Estimated by a model fitted to DFT

When a vacancy left by a missing S atom with N substituting for S as its nearest neighbour in bulk 2H-MoS2 is calculated with ML-estimated HSE06, the pair binding energy (N_S(0) + v_S(0) + h⁺ → N_S–v_S(+1)) is 0.76 eV.
When the nearest-neighbour pair of the Na-on-Ga substitution and a single Fe atom replacing Ga in β-Ga2O3 is calculated with ML-estimated HSE06, the fixed-charge binding energy for Fe_Ga(0) + Na_Ga(-2) → Fe_Ga–Na_Ga(-2) is 0.08 eV.
We ran surrogate HSE06 on Cd substituting for Si paired with a Ge atom occupying a Si site in 4H-SiC and found that its binding energy (positive if they attract) (Cd_Si(-1) + Ge_Si(0) → Cd_Si–Ge_Si(-1)) is -0.04 eV.
When the C_O-V_Si pair in α-quartz SiO2 is calculated with ML-estimated HSE06, the binding energy (positive if they attract) (C_O(+2) + v_Si(0) → C_O–v_Si(+2)) is 10.2 eV.
When the Li_i-O_i complex in diamond-cubic Ge (space group Fd-3m) is calculated with ML-estimated HSE06, the binding energy (Fermi level at the conduction band's bottom) is 0.38 eV.
We ran surrogate HSE06 on substitutional Si on the O site and Ba on the Zr sublattice side by side in monoclinic ZrO2 and found that its binding energy (positive if they attract) (Ba_Zr(0) + Si_O(+6) → Ba_Zr–Si_O(+6)) is 2.08 eV.
We ran surrogate HSE06 on Nb at a site normally held by Si as a nearest neighbour of substitutional O on the N site in β-Si3N4 and found that its neutral binding energy is 1.75 eV.
We ran estimated HSE06 on a nearest-neighbor pair of indium on the silicon site and silver in place of one silicon atom in c-Si and found that its binding energy for all-neutral constituents is 1.4 eV.
When the first-neighbour pair formed by the Al_Hf substitutional defect and a single Te atom replacing O in monoclinic HfO2 is calculated with surrogate HSE06, the binding energy (positive if they attract) (Al_Hf(-1) + Te_O(+6) → Al_Hf–Te_O(+5)) is 4.01 eV.
When substitutional silver on the zinc sublattice paired with a Ga_O substitution in wurtzite ZnO is calculated with estimated HSE06, the binding energy (Fermi level at the valence band's top) is 1.96 eV.
When the Mg_In-Li_i complex in zinc-blende InP is calculated with surrogate HSE06, the neutral complex dissociation energy is 1.73 eV.
We ran estimated HSE06 on a Sn_Al substitution beside hafnium in place of one aluminum atom in α-Al2O3 and found that its complex binding energy for total charge -1 is 1.24 eV.
We ran ML-predicted HSE06 on Si at a site normally held by N and the F interstitial side by side in wurtzite GaN and found that its reaction energy gain for Si_N(+3) + F_i(+1) → Si_N–F_i(+4) is 3.49 eV.
When the Li_Ge substitutional defect and the Mn_Si substitutional defect on neighbouring sites in zinc-blende SiGe (space group F-43m) (an ordered alloy) is calculated with ML-predicted HSE06, the stabilization energy of the pair in Li_Ge(-2) + Mn_Si(0) → Li_Ge–Mn_Si(-2) is 0.91 eV.
We ran estimated HSE06 on a nearest-neighbor pair of a H interstitial and Sn on the Al site in zinc-blende AlAs and found that its binding energy with pair and constituents neutral is 2.28 eV.
When a nearest-neighbor pair of an extra, interstitial Cr atom and Ga at a Ce site in ceria (CeO2) (space group Fm-3m) is calculated with ML-HSE06, the binding energy (positive if they attract) (Ga_Ce(-1) + Cr_i(+2) → Ga_Ce–Cr_i(+1)) is 1.55 eV.